Surrogate-model predictions

surrogate hybrid DFT (HSE06) predicts that Si on O's site next to interstitial Li in monoclinic HfO2 [P21/c] has a pair binding energy (Si_{O}^{2+} + Li_{i}^{+} -> (Si_{O}-Li_{i})^{3+}, positive means attraction) of 0.05 eV.